These calculated values have been blurred a little, so none is exact

Compound & System & Functional & Remark & Result \\
\hline
silicon & nearest-neighbor pair of a fluorine atom at an interstitial site and gold in place of one silicon atom & approximate HSE06 & - & binding energy at E_F = the conduction band's bottom 0.34 eV \\
ferroelectric orthorhombic HfO2 & 1NN complex of C at a site normally held by O with the Sr-on-Hf substitution & approximate HSE06 & - & defect-pair binding energy for C_O(-2) + Sr_Hf(-2) → C_O–Sr_Hf(-4) -1.85 eV \\
wurtzite GaN & Ca substituting for Ga directly beside Sc at a site normally held by Ga & approximate HSE06 & - & binding energy of the pair in charge state -1 -0.27 eV \\
α-quartz SiO2 & B on Si's site next to interstitial F & approximate HSE06 & B_Si–F_i(0) can rearrange into a lower defect; B_Si–F_i can rearrange into a lower defect; F_i can rearrange into a lower defect & energy gain upon B_Si(0) + F_i(0) → B_Si–F_i(0) 2.89 eV \\
monoclinic ZrO2 & La_Zr-Sr_Zr complex & approximate HSE06 & the host may rearrange around La_Zr–Sr_Zr(0); the host may rearrange around Sr_Zr(0) & binding energy (positive if they attract) (between neutral defects) 0.75 eV \\
α-Al2O3 & single Mg atom replacing Al immediately neighbouring an interstitial H atom & approximate HSE06 & - & complex binding energy with E_F at mid-gap 0.65 eV \\
bixbyite In2O3 & substitutional C on the O sublattice paired with a F atom occupying an O site & approximate HSE06 & C_O–F_O(+7) may not be converged; the host may rearrange around C_O–F_O(+5); C_O–F_O(+5) may not be converged & +7/+5 thermodynamic level below the CBM 1.92 eV \\
4H-carborundum & defect pair of scandium at the silicon position and vanadium at the silicon position & approximate HSE06 & - & (0/1+) thermodynamic transition level above the valence band edge -0.02 eV \\